Estimates, from a fitted model

# ML-estimated energy of formation [eV/at.]; ML-estimated volume per atom [Å³/atom]; ML-estimated bulk modulus [GPa]; ML-estimated characteristic Debye temperature [K]
CaDyO3: -3.41 14.15 120 420
LiGaH4: -0.14 11.98 10.0 294
Fe4Se3S: -0.41 18.56 35.9 217
NaYSe2: -1.95 25.4 40.9 267
Y2TmSb3: -1.25 28.9 62 256
Co6Si: -0.17 11.04 196 464
Li3Pr2NO7: -2.48 11.24 87 433
TaH: -0.18 10.07 201 347
Na2PdF6: -2.23 12.99 32.6 304
FeMn: -0.03 11.99 136 448
ZrBr4: -1.58 33.3 10.6 127
EuSc2Ni2As4: -1.03 18.38 83 276
Sc1.8Ga0.2O3: -3.76 11.73 187 666
Cs3ErBr6: -2.18 41.7 13.1 118
Y2Er2Tl2Te3Se4: -1.55 30.1 40.7 182
LaSe13: -0.31 28.1 19.8 165
CuReO4: -1.35 13.31 43.4 223
Ag12S13Sb4 (I-43m): -0.20 22.1 27.8 126
CsCa2Br5: -2.30 37.1 14.5 144
CdSn: -0.01 24.7 45.8 132
Mn2N: -0.38 10.34 144 493
ErBrO: -3.28 20.0 44.9 230
Ge17Rh10 (P-4c2): -0.45 15.77 146 359
K2CoBr4 (P4/mmm): -1.47 32.7 13.9 150
MnV2WO9: -2.29 13.36 83 372
CrGeBr7: -0.79 31.2 11.4 136
LiClO3: -0.78 12.67 27.4 352
NaH2OBr: -1.36 15.35 20.8 257
ZnC2: 0.43 13.51 73 354
S2Br: -0.11 28.1 9.6 152
Hg3TeS6: -0.16 25.0 26.3 162
P2S5: -0.24 25.2 10.4 210